Estimates, from a fitted model

compound | ML-estimated bandgap [electron volts]
KEr0.8Lu0.2S2 | 3.9
MoIr2I2O11 | 1.9
Zn0.6Cd2.4As2 | 0.34
Tl2Se3 (C2/c) | 1.1
K3Sm3Ta4S16 | 1.6
Zn0.8Mg0.2OP0.02 | 3.6
Cs2AgBiBr5.9I0.1 | 2.2
Na4MgGe2Te6 | 1.6
Sr2ZnCrS6 | 1.4
Ir3S8 | 1.3
Mo3PbS19W6 | 1.8
Sr5Nb2Ni3Bi6O22 | 2.5
NaYP2H2CO7 | 6.3
SrHgSnSe3.98S0.02 | 2.1
Rb2Fe2O(PO4)2 | 2.5
GeFe2Te4 | 0.27